Estimates, from a fitted model

# ML-estimated Debye θ [K]; ML-estimated formation enthalpy [eV/atom]; ML-estimated melting temperature [K]; ML-estimated H_V [gigapascals]
CaSi₂Er₂S₈: 311 -1.67 1421 3.45
SrCu2SiS4: 328 -1.09 1328 3.87
RhPd₇: 290 0.01 1706 0.83
SmSi₃Mo: 427 -0.61 1875 9.1
Zr₂Eu₉Cs₃Ge₆C: 168 -0.63 1281 2.33
SrCo1.91Ni0.09As2: 264 -0.62 1380 4.80
CdHg: 121 -0.05 412 0.364
Al₀.₄₃Ru₀.₅₇: 469 -0.55 1979 7.2
tetragonal NiLuC (P4₂/mmc): 319 -0.53 1992 8.8
K₂Ca₂P₃Rh₃: 251 -0.83 1341 3.56
CrGe3Sm0.7Gd0.3: 303 -0.49 1368 5.1
K₂NaIn₀.₉₇Sb₀.₀₃F₆: 336 -2.98 1301 1.66
Ti₀.₉₈₂Te₀.₀₁₁₈Nb₀.₁₀₆₂Al₀.₉: 496 -0.40 1790 4.78
RhBaAs₃: 252 -0.80 1400 4.62
MgDyBaO₄: 414 -3.31 1934 7.2
cubic TiMgB (Im3̄m): 622 -0.53 1812 7.4
Sm₀.₇₅Ho₀.₂₅: 164 -0.05 1339 0.60
Cu₄AlLu: 313 -0.33 1297 6.0
PbIrPr: 197 -0.65 1690 3.66
BaCu2SnS2Te2: 216 -0.78 1096 2.28
La₄V₂Hf: 157 0.03 1042 1.64
Yb0.61Sr0.39Rh3P: 279 -0.88 1734 6.4
EuS0.4Ni1.46As2: 241 -0.87 1404 3.37
monoclinic W₂BiS₄ (Cc): 199 -0.66 1421 3.81